Surrogate-model predictions

- β-silicon nitride, O-for-N substitution paired with a Li interstitial: ML-estimated HSE06 (remark: shallow levels aren't counted) (0/−2) transition level above the valence band 4.43 eV
- zinc(II) oxide, Li-for-Zn substitution paired with a Si-for-O substitution: ML-estimated HSE06 (remark: shallow levels aren't counted) (+3/+1) transition level above the valence band 1.13 eV
- θ-Al2O3 (C2/m), S on O's site next to interstitial O: estimated HSE06 (remark: shallow levels aren't counted) (0/−2) transition level above the valence band 3.86 eV
- monoclinic HfO2 (P21/c), P on Hf's site next to Se on O's site: ML-predicted HSE06 (remark: shallow levels aren't counted) (−1/−3) transition level above the valence band 5.02 eV
- magnesia, Li-for-Mg substitution paired with a N interstitial: surrogate HSE06 (remark: shallow levels aren't counted) (+1/0) donor level above the valence band 1.71 eV
- monoclinic IGZO (P2/m), Ca-for-In substitution paired with a Zn antisite on the Ga site, alloy with ordered site occupancy: ML-HSE06 (remark: shallow levels aren't counted) (+1/0) donor level above the valence band 0.18 eV
- zircon (ZrSiO4), Al-for-Si substitution paired with a Ga-for-Zr substitution: ML-estimated HSE06 (remark: shallow levels aren't counted) (−1/−2) double acceptor level above the valence band 1.3 eV
- C (Fd-3m), Al on C's site next to Sb on C's site: ML-predicted HSE06 (remark: shallow levels aren't counted) (+1/0) donor level above the valence band 1.77 eV
- monoclinic HZO (Pc), Ca-for-Hf substitution paired with a Sr-for-Hf substitution, alloy with ordered site occupancy: ML-predicted HSE06 (remark: shallow levels aren't counted) (0/−2) transition level above the valence band 1.28 eV
- indium(III) phosphide, Hf-for-In substitution paired with a P vacancy defect: ML-predicted HSE06 (remark: shallow levels aren't counted) (+2/0) transition level above the valence band 0.73 eV
- silicon, substitutional As impurity paired with a Li interstitial: estimated HSE06 (remark: shallow levels aren't counted) (+2/0) transition level above the valence band 0.89 eV
- hexagonal boron nitride, N vacancy defect paired with a Na interstitial: surrogate HSE06 (remark: shallow levels aren't counted) (+2/+1) double donor level above the valence band 1.61 eV
- Si2N2O (Cmc21), Zn on Si's site next to interstitial Cl: ML-estimated HSE06 (remark: shallow levels aren't counted) (+1/0) donor level above the valence band 0.38 eV
- aluminum nitride, As-for-Al substitution paired with a Cl interstitial: ML-HSE06 (remark: shallow levels aren't counted) (0/−1) acceptor level above the valence band 3.68 eV
- gallium(III) nitride, Hf-for-Ga substitution paired with a Mn interstitial: surrogate HSE06 (remark: shallow levels aren't counted) (+1/0) donor level above the valence band 3.13 eV
- 4H-silicon carbide (P63mc), Si antisite on the C site paired with a Cl interstitial: estimated HSE06 (remark: shallow levels aren't counted) (+3/+2) triple donor level above the valence band 0.35 eV
- aluminum arsenide, Hf-for-Al substitution paired with a Te-for-As substitution: ML-predicted HSE06 (remark: shallow levels aren't counted) (+2/+1) double donor level above the valence band 1.39 eV
- anatase TiO2 (I41/amd), interstitial Cr next to interstitial Ti: estimated HSE06 (remark: shallow levels aren't counted) (+3/+2) triple donor level above the valence band 3.25 eV
- β-gallia (C2/m), Be-for-Ga substitution paired with a P-for-O substitution: estimated HSE06 (remark: shallow levels aren't counted) (+2/0) transition level above the valence band 2.5 eV
- zinc-blende CdTe (F-43m), As on Cd's site next to interstitial Ni: ML-estimated HSE06 (remark: shallow levels aren't counted) (+3/+2) triple donor level above the valence band 0.04 eV
- zinc-blende GaP (F-43m), As on Ga's site next to a vacancy of Ga: ML-estimated HSE06 (remark: shallow levels aren't counted) (0/−1) acceptor level above the valence band 0.71 eV
- rutile stannic oxide, Hf-for-Sn substitution paired with a Sn vacancy defect: ML-HSE06 (remark: shallow levels aren't counted) (0/−1) acceptor level above the valence band 1.83 eV
- monoclinic zirconium oxide, Sb-for-Zr substitution paired with a Te-for-O substitution: ML-estimated HSE06 (remark: shallow levels aren't counted) (+3/+1) transition level above the valence band 1.57 eV
- hexagonal lanthanum(III) oxide, Ge-for-La substitution paired with a Li interstitial: estimated HSE06 (remark: shallow levels aren't counted) (0/−2) transition level above the valence band 4.24 eV